ML estimates for materials that may not exist:

ML-r2SCAN+rVV10 run on CuMnS2 (space group C2/m, #12) finished: rms Fermi velocity = 3.1 ×10⁵ m/s
ML-r²SCAN run on SrZn2SnSi (space group I4mm, #107) finished: rms Fermi velocity = 8 ×10⁵ m/s
ML-r²SCAN run on Ta6Nb4ZnCu (space group P-3, #147) finished: rms Fermi velocity = 3.2 ×10⁵ m/s
ML-r²SCAN run on Ca2Co12Si7 (space group P-6, #174) finished: rms Fermi velocity = 1.9 ×10⁵ m/s
ML-r²SCAN run on LaPd2Ge10 (space group P21/m, #11) finished: rms Fermi velocity = 4.8 ×10⁵ m/s
ML-r²SCAN run on Lu3N2Ag (space group P63/mmc, #194) finished: rms Fermi velocity = 5.1 ×10⁵ m/s
ML-r²SCAN run on Ba3Ag4In2 (space group C2/m, #12) finished: rms Fermi velocity = 3.7 ×10⁵ m/s
ML-r2SCAN+rVV10 run on La2BiSb4 (space group P-4m2, #115) finished: rms Fermi velocity = 7.2 ×10⁵ m/s
ML-r²SCAN run on Ba2Pt3AgY4 (space group P-4m2, #115) finished: rms Fermi velocity = 3.3 ×10⁵ m/s
ML-r2SCAN+rVV10 run on barium monofluoride (space group Pnma, #62) finished: rms Fermi velocity = 2.6 ×10⁵ m/s
ML-r²SCAN run on Y6InS4 (space group Cmcm, #63) finished: rms Fermi velocity = 3.1 ×10⁵ m/s
ML-r²SCAN run on Y17Al12 (space group I-43m, #217) finished: rms Fermi velocity = 1.5 ×10⁵ m/s
ML-r²SCAN run on CaIr2Ga2 (space group P4/mbm, #127) finished: rms Fermi velocity = 6.9 ×10⁵ m/s
ML-r²SCAN run on Pt2Sn3 (space group R-3c, #167) finished: rms Fermi velocity = 6.3 ×10⁵ m/s
ML-r²SCAN run on Hf3Pd4Te3 (space group Pnma, #62) finished: rms Fermi velocity = 2.2 ×10⁵ m/s
ML-r2SCAN+rVV10 run on Ca2CuGa (space group Pmc21, #26) finished: rms Fermi velocity = 4.3 ×10⁵ m/s
ML-r²SCAN run on Ca6HfIn2WO5 (space group P4/mmm, #123) finished: rms Fermi velocity = 4.3 ×10⁵ m/s
ML-r²SCAN run on Fr3AgCd2Br9 (space group P-3m1) finished: rms Fermi velocity = 2.9 ×10⁵ m/s
ML-r²SCAN run on LaRhAuSn (space group P-3m1, #164) finished: rms Fermi velocity = 5.2 ×10⁵ m/s
ML-r²SCAN run on La8AuZn2 (space group C2/m, #12) finished: rms Fermi velocity = 2.8 ×10⁵ m/s
ML-r²SCAN run on Mn2Al3B2Ru4 (space group I41/amd) finished: rms Fermi velocity = 3.0 ×10⁵ m/s
ML-r²SCAN run on NbSr5Rh4 (space group P4/mmm, #123) finished: rms Fermi velocity = 4.0 ×10⁵ m/s
ML-r²SCAN run on Ta5Ni (space group Cmmm) finished: rms Fermi velocity = 4.0 ×10⁵ m/s
ML-r²SCAN run on LaZnAuSn (space group P-6m2) finished: rms Fermi velocity = 5.0 ×10⁵ m/s
ML-r²SCAN run on CuRh2Pt6 (space group P42/mnm, #136) finished: rms Fermi velocity = 3.8 ×10⁵ m/s
ML-r²SCAN run on Sr2ReZn (space group I4/mmm) finished: rms Fermi velocity = 3.9 ×10⁵ m/s
ML-r²SCAN run on BaCr2P2 (space group I4/mmm, #139) finished: rms Fermi velocity = 3.8 ×10⁵ m/s
ML-r²SCAN run on Zr3Si (space group I-4) finished: rms Fermi velocity = 1.6 ×10⁵ m/s
ML-r²SCAN run on SrLa5BiPPt5 (space group P4/nmm, #129) finished: rms Fermi velocity = 4.3 ×10⁵ m/s
ML-r²SCAN run on LaPd14In (space group P4/mmm) finished: rms Fermi velocity = 2.7 ×10⁵ m/s
ML-r²SCAN run on Au3ZnBi2 (space group Pm, #6) finished: rms Fermi velocity = 9 ×10⁵ m/s
ML-r²SCAN run on La2Ir3HSi4 (space group P42/mmc, #131) finished: rms Fermi velocity = 4.6 ×10⁵ m/s